| Crystal | Symmetry | System | Functional | Remark | Result |
|---|---|---|---|---|---|
| trigonal TiB2C4 | P3121 | - | ML-DFT (r2SCAN) | - | estimated band gap Eg 0.0 eV |
| tetragonal Rb3AgO | I-4 | - | ML-DFT (r2SCAN) | - | compression modulus 12 GPa |
| Cm AlGa3N4(010) [wurtzite (11-20)]/Fd-3m Si(100) heterostructure | - | - | ML-r2SCAN+rVV10 with HSE06 band edges | - | ΔEv (AlGa3N4 relative to Si) -2.1 eV |
| monoclinic O4H12AgNS5 | Cm | - | ML-r2SCAN+rVV10 | - | electron band mass 1.0 m0 |
| (1-10) triclinic HoNiSi2Br6 surface | P1 | from the bulk band edges | ML-hybrid DFT (HSE06) | 4f levels left out | IP 6.1 eV |
| Ba2Mg2As2Se | R-3m | neutral Se vacancy, Se-rich | ML-DFT (r2SCAN) | - | ΔEf 5.0 eV |
| (100) monoclinic Y2SbO5 surface | P21/m | - | ML-DFT (r2SCAN) | - | IP 5.4 eV |
| amorphous Ta0.6Ti0.4O2.3 on Ge | - | - | ML-r2SCAN with hybrid band edges | a learned potential made the glass; this method failed a lab check | conduction band offset (barrier for electrons) 1.4 eV |
| (01-12) rhombohedral Zn4IrS6 surface | R-3c | - | ML-DFT (r2SCAN) | - | r2SCAN-calculated adsorption energy E_ads for CO -1.4 eV |
| (20-1) monoclinic KTaS4 surface | C2/c | - | ML-DFT (r2SCAN) | - | surface energy γ 0.1 J m⁻² |
| CuPd(110)/Mo-terminated MoB2(0001) (rhombohedral MoB2 type) interface | - | - | ML-r2SCAN+rVV10 | this method failed a lab check | interface separation energy 4.5 J m⁻² |
| a-Zn0.69Bi0.31O0.913N0.161 | - | - | ML-r2SCAN with HSE06's shift | a learned potential made the glass; this method failed a lab check | estimated Tauc band gap 2.5 eV |